Formula  Theory  Remark  Electron barrier from the first layer into the second [eV]
AgNbO3/SrTiO3 heterojunction on a (001) La0.5Y0.5ScO3 substrate  an ML model of a dielectric-dependent hybrid + SOC  this method failed a lab check  0.63
AgTaO3/PbZrO3 heterojunction on a (001) K0.5Na0.5TaO3 substrate  an ML model of a dielectric-dependent hybrid + SOC  this method failed a lab check  0.21
LaAl0.25Y0.75O3/BaTiO3 on K0.5Ag0.5NbO3(001)  an ML model of a dielectric-dependent hybrid + SOC  this method failed a lab check  -3.30
SrZrO3/BaZr0.25Ti0.75O3 heterojunction on a (001) SrSnO3 substrate  an ML model of a dielectric-dependent hybrid + SOC  this method failed a lab check  -1.94
BaHf0.25Ge0.75O3/YGa0.25Lu0.75O3 heterojunction on a (001) BiScO3 substrate  an ML model of a dielectric-dependent hybrid + SOC  this method failed a lab check  2.95
SrTiO3/La0.5Y0.5ScO3 heterojunction on a (001) PrScO3 substrate  an ML model of a dielectric-dependent hybrid + SOC  this method failed a lab check  2.55
Sr0.5Pb0.5SnO3/PbSnO3 heterojunction on a (001) Ba0.5Sr0.5HfO3 substrate  an ML model of a dielectric-dependent hybrid + SOC  this method failed a lab check  -0.02
BaZr0.75Sn0.25O3/Sr0.5Pb0.5Zr0.75Ti0.25O3 heterojunction on a (001) La0.5Bi0.5In0.5Y0.5O3 substrate  an ML model of a dielectric-dependent hybrid + SOC  this method failed a lab check  -1.00